Estimated by a model fitted to DFT

ML-predicted r²SCAN+rVV10 gives P63/mmc magnesium(10-11) covered by Fm-3m lanthanum(100) a work of separation of 1.5 J/m².

ML-predicted r²SCAN+rVV10 gives Fm-3m NbN(100) on P6/mmm ThIr5(10-10) a work of separation of 3.4 J/m².

ML-predicted r²SCAN+rVV10 gives P-3m1 nickel ditelluride (0001) covered by Fm-3m zirconium dodecaboride (111) a work of separation of 1.4 J/m².

ML-predicted r²SCAN+rVV10 predicts that Pnma yttrium fluoride (010) covered by Pm-3m ruthenium aluminide (100) (remark: this method failed a lab check: work of separation) has a work of separation of 0.7 J/m².

ML-predicted r²SCAN+rVV10 gives C2/m Pt3Si(110) covered by R-3m PtCoO2(0001) a work of separation of 5 J/m².

ML-predicted r²SCAN+rVV10 gives I-42d zinc cyanamide (110) covered by Pm-3m HoMg(100) (remark: this method failed a lab check: work of separation) a work of separation of 1.9 J/m².

ML-predicted r²SCAN+rVV10 predicts that P42/mnm CoGa3(100) covered by Fm-3m scandium monoselenide (100) has a work of separation of 1.4 J/m².

ML-predicted r²SCAN+rVV10 predicts that Pm-3m rubidium auride oxide (100) covered by Fm-3m cobalt(100) (remark: this method failed a lab check: work of separation) has a work of separation of 0.8 J/m².

ML-predicted r²SCAN+rVV10 gives a thallium(0001) coating on zinc metatitanate (0001) (ilmenite structure) (remark: this method failed a lab check: a work of adhesion's change between two substrates) a work of separation of 0.7 J/m².

ML-predicted r²SCAN+rVV10 predicts that I4/mcm dinickel boride (101) covered by I4/mmm protactinium(110) has a work of separation of 4.5 J/m².

ML-predicted r²SCAN+rVV10 gives an aluminum(001) coating on Sn-ended calcium stannate (010) (orthorhombic perovskite structure) (remark: this method failed a lab check: a work of adhesion's change between two substrates) a work of separation of 2.5 J/m².

ML-predicted r²SCAN+rVV10 predicts that a lithium(110) coating on tantalum carbide (001) (rock salt structure) (remark: this method has passed no lab check, and failed one on pairs that react) has a work of separation of 1.8 J/m².